Machine-learning estimates, not calculations

* film of pyrite-type PdAs₂(111) on AlB2-type ThNi₂(0001): ML-estimated r2SCAN+rVV10 work of separation W_sep 3.8 J/m^2
* film of orthorhombic PdF₄(100) on β-PbF₂(111): ML-estimated r2SCAN+rVV10 work of separation W_sep 1.4 J/m^2
* V(110) on Mo5Si3(101) (W5Si3 structure): ML-estimated r2SCAN+rVV10 (remark: this method has passed no lab check, and failed one on pairs that react) work of separation W_sep 5.2 J/m^2
* film of orthorhombic Ru₂Si(001) on cubic LaB₆(111): ML-estimated r2SCAN+rVV10 work of separation W_sep 2.7 J/m^2